Estimates from a network trained on simulations (not calculations)

Within ML-r2SCAN with HSE06 band edges, the Mg_i defect in trigonal Mg5BaAs4 (P-3m1) (remark: further charges may be stable) is found to have a transition level above valence band (+1/0) of 1.4 eV.